Properties predicted by machine learning for materials that may not exist:

an ML model of a dielectric-dependent hybrid + SOC run on PbHfO3/CaHf0.75Ge0.25O3 on BiInO3(001) (remark: this method failed a lab check) finished: Ev(PbHfO₃) - Ev(CaHf₀.₇₅Ge₀.₂₅O₃) = 1.07 eV
an ML model of a dielectric-dependent hybrid + SOC run on PbTiO3/La0.5Y0.5ScO3 on KTa0.5Sb0.5O3(001) (remark: this method failed a lab check) finished: Ev(PbTiO₃) - Ev(La₀.₅Y₀.₅ScO₃) = 1.09 eV